Compound & Symmetry & Theory & Birefringence \\
\hline
K$_{3}$(AsF$_{6}$)F$_{2}$ & C222 & ML-HSE06 & 0.008 \\
Ba3Zn9Si8O28 & P21/c & ML-HSE06 & 0.018 \\
Ba$_{2}$AgMoO$_{6}$ & P-1 & ML-HSE06 & 0.600 \\
BeCdAs$_{2}$P$_{2}$C$_{2}$ & C2/c & ML-HSE06 & 0.226 \\
Sc$_{4}$Sn$_{3}$O$_{12}$ & P1 & ML-r²SCAN & 0.027 \\
Gd2Te3 & Ia-3 & ML-HSE06 & 0.007 \\
Rb$_{2}$Mg$_{2}$O$_{3}$ & P2$_{1}$/c & ML-r2SCAN, of the electrons alone, at long wavelengths & 0.016 \\
Zn(IO$_{3}$)$_{2}$ (zinc iodate) & P2$_{1}$ & ML-HSE06 & 0.131 \\
SrFePaO$_{5}$ & Pbam & ML-HSE06, on the structure from r2SCAN, of the electrons alone, at long wavelengths & 0.090 \\
Mg$_{2}$ScRh$_{3}$Se$_{8}$ & R-3m & ML-HSE06 & 0.107 \\
orthorhombic barium pyrophosphate & - & ML-HSE06 & 0.016 \\
Ti$_{2}$FeNiSb$_{2}$ & R3m & ML-HSE06 & 0.020 \\